# Neural-network predictions for real and hypothetical materials (not simulated directly)

Within ML-r²SCAN+rVV10, amorphous Nb2O5/Ta2O5-doped TiO2 (12.1 mol% Nb2O5 and 2.9 mol% Ta2O5) (remark: a learned potential made the glass) is found to have a mass per unit volume of 4.35 g cm⁻³. W46Y16Zr38 metallic glass was studied in ML-r²SCAN (remark: a learned potential made the glass), where its mass per unit volume equals 10.45 g cm⁻³.